CuGaSi2As4 (I-42m), (111) surface by ML-RPBE => Ead of O using RPBE -0.13 eV
Ti3TlN (Cmcm), (011) surface by ML-r2SCAN meta-GGA => H2O adsorption energy (r2SCAN) -1.14 eV
LaCuAsO (P1), (1-10) surface by ML-RPBE => Ead of O using RPBE 0.22 eV
Mn5SrS (P4/mmm), (001) slab by ML-r2SCAN meta-GGA => CO adsorption energy (r2SCAN) -1.47 eV
Pt9Co (Cmcm), (151) slab by ML-r2SCAN meta-GGA => OH adsorption energy (r2SCAN) 0.26 eV
In41AgNi18Na (P1), (010) slab by ML-r2SCAN meta-GGA => E_ads(S) from r2SCAN -1.37 eV
Zn3Au20Zr12Ca (R-3), (01-12) slab by an ML model of the study of adsorption in HSE06 (starting from r2SCAN's structures) => nitrogen adsorption energy calculated with the HSE06 hybrid functional -1.82 eV
Ni3BaGe2 (P63/mmc), (10-10) slab by an ML model of the study of adsorption in HSE06+D4 (starting from r2SCAN's structures) => N adsorption energy (HSE06+D4) -0.24 eV
Sc4LaGe2 (P42/mnm), (221) slab by an ML model of the study of adsorption in HSE06 (starting from r2SCAN's structures) => chlorine adsorption energy calculated with the HSE06 hybrid functional -3.32 eV
TiNbInC (P-6m2), (10-10) surface by ML-RPBE => Ead of H using RPBE -0.45 eV
Rb2Sr2Ca5 (P-3m1), (0001) surface by ML-RPBE => Ead of H using RPBE -0.38 eV
Ta3Li2N5 (C2/m), (201) slab by ML-r2SCAN meta-GGA => NH3 adsorption energy (r2SCAN) -1.01 eV
Bi4Dy5Te (I4/m), (100) slab by ML-r2SCAN meta-GGA => E_ads(O) from r2SCAN -1.28 eV
Ir5La8Ba (C2/m), (001) slab by an ML model of the study of adsorption in HSE06 (starting from r2SCAN's structures) => oxygen adsorption energy calculated with the HSE06 hybrid functional -2.12 eV
lanthanum(III) telluride (La2Te3) (Fddd), (112) slab by ML-r2SCAN meta-GGA => OH adsorption energy (r2SCAN) -0.32 eV
TbCo3B2 (P6/mmm), (11-21) surface by an ML model of the study of adsorption in HSE06 (starting from r2SCAN's structures) => hydrogen adsorption energy calculated with the HSE06 hybrid functional -1.12 eV